# Neural-network predictions for possibly hypothetical materials

ML-r²SCAN+rVV10 with HSE06 band edges predicts that TaSb2(001) (C2/m) deposited on ZrO2(110) (Fm-3m), fit 2 (remark: this method failed a lab check) has an electron injection barrier of 0.8 eV.
ML-r²SCAN+rVV10 with HSE06 band edges gives Fm-3m NbN(100) on I4/mmm Bi2O2Te(103) (remark: this method failed a lab check) an electron injection barrier of -0.5 eV.
ML-r²SCAN+rVV10 with HSE06 band edges gives TiTc(100) (Pm-3m) deposited on CuAlS2(110) (I-42d) (remark: this method failed a lab check) an electron injection barrier of 1.5 eV.
ML-r²SCAN+rVV10 with HSE06 band edges gives Fm-3m Pt(111) on I41/a SrAu2O4(112) (remark: this method failed a lab check) an electron injection barrier of 1.6 eV.
ML-r²SCAN+rVV10 with HSE06 band edges gives W2C(010) (Pbcn) deposited on YSF(0001) (P63/mmc) (remark: this method failed a lab check) an electron injection barrier of 0.9 eV.
ML-r²SCAN+rVV10 with HSE06 band edges gives Pnma TiSi(110) on Cmc21 Si2N2O(010) (remark: this method failed a lab check) an electron injection barrier of 3.8 eV.
ML-r²SCAN+rVV10 with HSE06 band edges predicts that Ni3Si(100) (Pm-3m) deposited on Mg3NF3(100) (Pm-3m) (remark: this method failed a lab check) has an electron injection barrier of 2.5 eV.
ML-r²SCAN+rVV10 with HSE06 band edges predicts that C(0001) (P63/mmc) deposited on PdSiN2(11-20) (R-3m), fit 2 (remark: this method failed a lab check) has an electron injection barrier of 1.1 eV.